Learned estimates of DFT results for materials that may not exist (not calculations)

Compound	Space group	System	Method	Remark	Result
CaTaZnInS6	P1	-	ML-r²SCAN+U	without LO-TO splitting	highest Γ-point phonon frequency 401 1/cm
tetragonal ordered In₀.₅Al₀.₅P	P4̄m2, No. 115	Sn_In center	ML-r²SCAN with HSE06 band edges	further charges may be stable	ε(0/-) − E_v 2.18 eV
amorphous 44.6ZrO₂-21.7Y₂O₃-28GeO₂-5.7Al₂O₃ (mol%)	-	-	ML-r²SCAN+rVV10	a learned potential made the glass	energy of formation -3.27 eV per atom
RuSb contact on SiGe(110)	-	-	ML-r²SCAN	-	interfacial energy per unit area (γ_int) 0.11 J m⁻²
rhombohedral Fe₈YZr₃	R3m, No. 160	-	ML-r²SCAN	-	ħω_p (r²SCAN) 3.11 eV
rhombohedral La₄O₁₂Ti₃	R32, No. 155	T = 300 K	ML-r²SCAN	-	lattice thermal conductivity without isotope scattering 1.99 W/mK
TiCo2 on Ge(001)	-	-	ML-r²SCAN with HSE06 band edges	this method failed a lab check	φ_Bn 0.46 eV
Zn6Ga2O	P21/c	-	ML-r²SCAN	-	plasma frequency 5.03 eV